ML-r²SCAN with HSE06 band edges predicts that Pt(Ca) in Sc2CaPtO6 (space group No. 14) (remark: further charges may be stable) has an ε(+/0) − E_v of 1.64 eV.
ML-r²SCAN with hybrid band edges predicts that 4H-SiC with an amorphous Ta0.9Pr0.1O2.4 overlayer (remark: a learned potential made the glass; this method failed a lab check; 4f levels left out) has a conduction band offset (Ta0.9Pr0.1O2.4 relative to 4H-SiC) of 0.36 eV.
ML-r²SCAN+rVV10 predicts that DyCrSe3 (space group Pnma) (at 300 K) has a phonon thermal conductivity of the isotopically pure crystal of 2.58 W m-1 K-1.
ML-r²SCAN+rVV10 predicts that a-ITZO (Sn:Zn:In = 76:13:11) (remark: a learned potential made the glass) has an elastic modulus of 124 GPa.
ML-r2SCAN meta-GGA gives Ba dissolved in W at 500 K a Gibbs energy of GB segregation of -3.08 eV.
ML-r²SCAN+rVV10 with HSE06 band edges predicts that monolayer PtS2 on Zn(0001) (remark: this method failed a lab check) has a barrier height Φ_Bn of 0.66 eV.
ML-r²SCAN+rVV10 gives bilayer CuS2I (remark: this method failed a lab check) a work of separation W_sep of 0.274 J m⁻².
ML-rev-vdW-DF2 predicts that BaFeAm2S5 (space group No. 140) has an estimated band gap of 0.00 eV.
ML-r²SCAN+D3 predicts that a-S-Sb-Ga (14 at.% Sb and 10 at.% Ga, balance S) (remark: a learned potential made the glass) has an estimated band gap E_g excluding band-tail states of 1.41 eV.
ML-r²SCAN+rVV10 gives CaZrN2 (space group No. 129) a ΔH_f of -1.69 eV per atom.
ML-r²SCAN+rVV10 with HSE06 band edges predicts that the tetragonal SrTiN2 (001)/tetragonal cadmium tin phosphide (101) interface has a hole barrier from SrTiN2 into CdSnP2 of -0.07 eV.
ML-r²SCAN with HSE06's shift predicts that amorphous Ir91B9 oxynitride with 83% N (remark: a learned potential made the glass; this method failed a lab check) has an estimated band gap energy by the Tauc method of 2.63 eV.
an ML model of a dielectric-dependent hybrid + spin-orbit coupling predicts that K0.5Na0.5NbO3/CaZrO3 on K0.5Na0.5NbO3(001) (remark: this method failed a lab check) has an electron barrier from K0.5Na0.5NbO3 into CaZrO3 of 2.76 eV.
ML-r²SCAN+U gives PbMnO3 (space group P21/m) a ΔH_f of -1.60 eV per atom.
ML-r²SCAN+U predicts that V(Ba)× in Ba3MgRu2O9 (space group No. 194) (Ba-rich) has an energy of formation of 8.77 eV.
ML-r2SCAN meta-GGA gives neodymium pyrosilicate (space group No. 227) a shear modulus G of 121 GPa.
ML-r2SCAN meta-GGA predicts that Cr2(CO2)3 (space group No. 167) (remark: without LO-TO splitting) has a highest-frequency Γ mode without LO–TO splitting of 1728 cm-1.
ML-r²SCAN+rVV10 with HSE06 band edges gives rhombohedral antimony (01-15) on orthorhombic calcium titanate (100) (remark: this method failed a lab check) a barrier height Φ_Bn of 0.56 eV.
ML-HSE06 + spin-orbit coupling gives Al0.6875Ga0.3125As0.5Sb0.5/In0.4375Al0.5625As0.375P0.625, coherently strained to (001)-oriented GaAs0.375Sb0.625 (remark: this method failed a lab check) an electron barrier from Al0.6875Ga0.3125As0.5Sb0.5 into In0.4375Al0.5625As0.375P0.625 of -0.34 eV.
ML-r²SCAN with HSE06's shift gives amorphous tantalum aluminum titanium oxide (Al/(Ta+Al+Ti) = 0.37, Ti/(Ta+Al+Ti) = 0.2) (remark: a learned potential made the glass; this method failed a lab check) an estimated band gap energy by the Tauc method of 4.42 eV.
ML-r²SCAN+rVV10 gives amorphous Si66Co34 oxide (remark: a learned potential made the glass) a dens. of 2.85 g cm⁻³.
ML-r²SCAN with HSE06's shift predicts that a-Ti-Te-O (cation ratio Ti:Te = 89:11) (remark: a learned potential made the glass; this method failed a lab check) has an estimated band gap energy by the Tauc method of 3.81 eV.
ML-r²SCAN+rVV10 predicts that 4H silicon carbide (0001)A/rhombohedral copper indium oxide (01-12) (remark: this method failed a lab check) has a W_sep of 3.01 J m⁻².
ML-r²SCAN+rVV10 with HSE06 band edges predicts that La(001) on SrHfO3(001) (orthorhombic perovskite structure) has a barrier height Φ_Bn of 0.88 eV.